Estimates, from a fitted model

# ML-estimated Poisson ratio; ML-estimated α_L [10⁻⁶ K⁻¹]; ML-estimated Young modulus [gigapascals]
I4/mmm Gd<sub>2</sub>CaY<sub>2</sub>O<sub>7</sub>: 0.28 10.3 172
Al<sub>0.8</sub>Co<sub>1.3272</sub>Rh<sub>4.9928</sub>W<sub>0.88</sub>: 0.27 9.5 339
Cmcm LiAuO<sub>2</sub>: 0.29 17.7 101
K<sub>2.4</sub>Na<sub>0.6</sub>Ga<sub>2</sub>H<sub>9</sub>: 0.25 36.8 20.3
Pr<sub>15</sub>MnSi<sub>11</sub>: 0.26 12.1 88
Ge<sub>2</sub>O<sub>3</sub>: 0.24 15.5 70
SrY<sub>2</sub>In<sub>4</sub>: 0.26 15.9 74
DyIrAs<sub>3</sub>: 0.29 10.2 149
I4/mmm Ta<sub>8</sub>Ru: 0.33 7.1 216
AuGe5: 0.32 13.8 80
Gd<sub>2</sub>V<sub>2</sub>C<sub>3</sub>Bi: 0.26 9.3 163
Ca3Nb2O11Y2: 0.27 9.5 191
Nb2As0.75P0.25C: 0.25 7.8 325
Na4B3H13: 0.26 37.2 24.1